Q: What does ML-r2SCAN+rVV10 give for a Hf(0001)/ZnGa2O4(001) stack (remark: this method failed a lab check)?
A: The W_sep is 2.99 J m-2.

Q: What does ML-HSE06 with spin-orbit coupling where it matters, over all directions give for Cd2PuO4 (Pnma)?
A: The electron effective mass is 4.1 m₀.

Task: estimate the ML-DFT (r2SCAN) result for sulfur in nickel at 850 K.
Answer: Gibbs energy of GB segregation -1.20 eV

Q: What does ML-r2SCAN+rVV10 with HSE06 band edges give for LaRh(010) [Cmcm] on a Nb2Se9(001) [P-1] substrate (remark: this method failed a lab check)?
A: The n-type Schottky barrier height is 0.52 eV.

Task: estimate the ML-r2SCAN+rVV10 with HSE06 band edges result for Sn vacancy in Zn2Sn2Sb3P (C2) (in the growth that favours it most) (remark: further charges may be stable).
Answer: midgap formation energy 1.48 eV

Q: What does ML-DFT (r2SCAN) give for MgSc2Ir3NO6 (P4mm)?
A: The electrical resistivity at 300 K is 12.8 μΩ·cm.

Task: estimate the ML-r2SCAN+rVV10 result for BaCa2H6C2S5 (C2/c) (remark: without LO-TO splitting).
Answer: ω_max(Γ) 3208 cm-1

Task: estimate the ML-HSE06+SOC result for the interface of InxGa1−xP (x = 0.75) with AlP, strained to GaAs (001) (remark: this method failed a lab check).
Answer: conduction-band edge of AlP above that of In0.75Ga0.25P -0.23 eV

Q: What does an ML model of a learned potential give for amorphous Si58La42 oxynitride with 30% N?
A: The mass density ρ_m is 4.52 g/cc.

Task: estimate the ML-DFT (r2SCAN) result for C11H22INO2 (P21).
Answer: electron effective mass 4.5 m₀

Q: What does ML-r2SCAN+rVV10 with HSE06 band edges give for a sodium dopant on a mercury site (Na_Hg) in MgHgCd2Se4 (I-42m) (growth conditions most conducive to defect formation) (remark: further charges may be stable)?
A: The midgap formation energy is 0.65 eV.

Q: What does ML-r2SCAN+rVV10 with HSE06 band edges give for the GaAs(110) [F-43m]/HoAuSn(110) [F-43m] heterojunction, coincidence cell 2 (remark: 4f levels left out)?
A: The valence-band edge of GaAs above that of HoAuSn is -0.73 eV.